Machine-learning estimates, not calculations

alpha-quartz SiO2, complex of substitutional Cd on the Si sublattice and Zr in place of one Si atom
functional: ML-estimated HSE06
binding energy for E_F pinned at the valence band's top: 0.51 eV